Machine-learning estimates, not calculations

{"formula": "monoclinic HfO2", "sg": "P21/c", "case": "Re_Hf-W_Hf complex", "xc": "surrogate HSE06", "remark": "shallow levels aren't counted", "ε(-1/-2) referenced to the valence band edge [eV]": 4.98}
{"formula": "4H-SiC", "case": "complex of B at a C site and a N atom at an interstitial site", "xc": "estimated HSE06", "remark": "shallow levels aren't counted", "-1/-2 level, VBM-referenced [eV]": 2.86}